Estimated by a model fitted to DFT

Q: What does ML-predicted r2SCAN+rVV10 give for tin selenide (100) (Pnma)/orthorhombic barium chloride (001)?
A: The work per unit area to separate the interface into two free surfaces is 0.33 J/m^2.

Q: What does ML-predicted r2SCAN+rVV10 give for monoclinic scandium tantalate (010)/orthorhombic barium chloride (001)?
A: The work per unit area to separate the interface into two free surfaces is 0.63 J/m^2.

Q: What does ML-predicted r2SCAN+rVV10 give for Pm-3m ScPt3(110) on Pbca ZnSb(100) (remark: this method failed a lab check: work of separation)?
A: The work per unit area to separate the interface into two free surfaces is 2.84 J/m^2.

Q: What does ML-predicted r2SCAN+rVV10 give for δ-NbN (100)/rhombohedral barium hexafluoronickelate(IV) (10-10) (remark: this method failed a lab check: work of separation)?
A: The work per unit area to separate the interface into two free surfaces is 2.85 J/m^2.

Q: What does ML-predicted r2SCAN+rVV10 give for hexagonal vanadium aluminum carbide (10-10)/orthorhombic germanium monosulfide (100) (remark: this method failed a lab check: work of separation)?
A: The work per unit area to separate the interface into two free surfaces is 0.96 J/m^2.

Task: estimate the ML-predicted r2SCAN+rVV10 result for cubic LaRh₂ (100)/cubic potassium magnesium fluoride (100) (remark: this method failed a lab check: work of separation).
Answer: work per unit area to separate the interface into two free surfaces 0.87 J/m^2

Task: estimate the ML-predicted r2SCAN+rVV10 result for the cadmium (0001)/Mo-terminated molybdenum diboride (0001) interface (remark: this method has passed no lab check, and failed one on pairs that react).
Answer: reversible work per unit area to separate the interface into two free surfaces 2.93 J/m^2

Task: estimate the ML-predicted r2SCAN+rVV10 result for Pm-3n Mo3Ga(111) on Fm-3m Co2MnSi(111).
Answer: work per unit area to separate the interface into two free surfaces 5.47 J/m^2